ML-r2SCAN+rVV10 gives CsMnPuS3 (space group Cmcm) a hole effective mass mh* of 3.5 m_e.

ML-r2SCAN+rVV10 gives Ag3Y2PuS6 (space group C2/m) a hole effective mass mh* of 3.6 m_e.

ML-r2SCAN+rVV10 gives Rb2HgP2Se6 (space group P21/c) a hole effective mass mh* of 2.07 m_e.

ML-r2SCAN+rVV10 predicts that Cu3PdF8 (space group C2/m) has a hole effective mass mh* of 6.2 m_e.

ML-r2SCAN+U gives Sr7Mn4O13 (space group P21/c) a hole effective mass mh* of 14.8 m_e.

ML-DFT (r2SCAN) predicts that KEr2Sc3S8 (space group R3) has a hole effective mass mh* of 0.98 m_e.

ML-DFT (r2SCAN) gives Y2AlB3TeO12 (space group P21/m) a hole effective mass mh* of 7.3 m_e.

ML-r2SCAN+rVV10 gives Hg7Zn8MnSe8S8 (space group C2/m) a hole effective mass mh* of 1.25 m_e.

ML-HSE06 with spin-orbit coupling where it matters, averaged at 300 K, over all directions gives Zn3SrS4 (space group I-42m) an average hole effective mass (HSE06) of 0.93 m_e.

ML-r2SCAN+rVV10 predicts that Rb3AsCl7 (space group P4/mbm) has a hole effective mass mh* of 8.9 m_e.

ML-r2SCAN, averaged at 300 K, over all directions gives orthorhombic Dy2TiO5 an average hole effective mass of 2.51 m_e.

ML-r2SCAN+rVV10 predicts that C8H5ClN4 (space group P-1) has a hole effective mass mh* of 5.8 m_e.

ML-r2SCAN+U+rVV10 gives Cs4UCl7 (space group P-1) a hole effective mass mh* of 37 m_e.

ML-r2SCAN+rVV10 gives C15H12I2N2 (space group P-1) a hole effective mass mh* of 5.4 m_e.

ML-DFT (r2SCAN) predicts that Na2UF8 (space group I4/mmm) has a hole effective mass mh* of 7.0 m_e.

ML-DFT (r2SCAN) predicts that Sn2(SO4)3 (space group R-3) has a hole effective mass mh* of 11.1 m_e.